Properties predicted by machine learning.

[ML-r2SCAN with HSE06 band edges] Cs5BiMo4O16 in C2/c, Cl on O's site (remark: further charges may be stable): transition level above valence band (+1/0) = 3.21 eV